{"formula": "Sb₂OSe₂", "sg": "P1", "xc": "ML-r²SCAN+rVV10", "zero point energy [meV/atom]": 32.6}
{"formula": "Cs3PO4", "sg": "Pnma", "xc": "ML-DFT (r2SCAN)", "zero point energy [meV/atom]": 58.3}
{"formula": "Ca6ZrTe8", "sg": "Fm-3m", "xc": "ML-r²SCAN+rVV10", "zero point energy [meV/atom]": 23.0}
{"formula": "SbITe₂F₆", "sg": "P2/c", "xc": "ML-r²SCAN+rVV10", "zero point energy [meV/atom]": 41.7}
{"formula": "GdHfAg3Au", "sg": "P-62c", "xc": "ML-DFT (r2SCAN)", "zero point energy [meV/atom]": 18.9}
{"formula": "Lu₃(SeO₃)₄F", "sg": "P6₃", "xc": "ML-DFT (r2SCAN)", "zero point energy [meV/atom]": 65.0}
{"formula": "Ti-Pt-Bi compound Ti₃Pt₄Bi₄", "sg": "I4̄2m", "xc": "ML-DFT (r2SCAN)", "zero point energy [meV/atom]": 26.2}
{"formula": "CaFe₂Sb₂(TaO₄)₆", "sg": "P2₁/c", "xc": "ML-r²SCAN+U", "zero point energy [meV/atom]": 70.3}
{"formula": "AlSi₂C₂N", "sg": "P3m1", "xc": "ML-DFT (r2SCAN)", "zero point energy [meV/atom]": 108}
{"formula": "FrEuAsS3", "sg": "P21/c", "xc": "ML-r²SCAN+rVV10", "zero point energy [meV/atom]": 28.1}
{"formula": "Li₁₄Pu₃H₇O₁₈", "sg": "P1", "xc": "ML-r²SCAN+U", "zero point energy [meV/atom]": 107}
{"formula": "Ac₂CuH₆ (actinium copper hydride)", "sg": "Fm3̄m", "xc": "ML-DFT (r2SCAN)", "zero point energy [meV/atom]": 131}
{"formula": "CaSrPa₂O₇ (calcium strontium protactinium oxide)", "sg": "Immm", "xc": "ML-DFT (r2SCAN)", "zero point energy [meV/atom]": 54.4}
{"formula": "CsXeF7", "sg": "P213", "xc": "ML-DFT (r2SCAN)", "zero point energy [meV/atom]": 43.9}
{"formula": "Sc7Co6", "sg": "R-3m", "xc": "ML-DFT (r2SCAN)", "zero point energy [meV/atom]": 32.9}
{"formula": "BeZnGe₂As₄", "sg": "I4̄2m", "xc": "ML-DFT (r2SCAN)", "zero point energy [meV/atom]": 40.8}
{"formula": "Ca4B6O12Te", "sg": "C2", "xc": "ML-DFT (r2SCAN)", "zero point energy [meV/atom]": 103}
{"formula": "MgTiO₃ (magnesium titanium oxide)", "sg": "R3c", "xc": "ML-DFT (r2SCAN)", "zero point energy [meV/atom]": 74.4}
{"formula": "HfHg₂Te₂SeS", "sg": "P4₂/nnm", "xc": "ML-r²SCAN+rVV10", "zero point energy [meV/atom]": 21.9}
{"formula": "Cs₂LiPO₄", "sg": "Cmc2₁", "xc": "ML-DFT (r2SCAN)", "zero point energy [meV/atom]": 70.6}
{"formula": "AgAlO₂ (silver aluminum oxide)", "sg": "P6₃/mmc", "xc": "ML-DFT (r2SCAN)", "zero point energy [meV/atom]": 73.1}
{"formula": "BeSi₅As₂", "sg": "P4̄m2", "xc": "ML-DFT (r2SCAN)", "zero point energy [meV/atom]": 59.4}
{"formula": "Ba2LuWO6", "sg": "Fm-3m", "xc": "ML-DFT (r2SCAN)", "zero point energy [meV/atom]": 52.2}
{"formula": "Ag-Ir compound AgIr₂", "sg": "Fm3̄m", "xc": "ML-DFT (r2SCAN)", "zero point energy [meV/atom]": 23.7}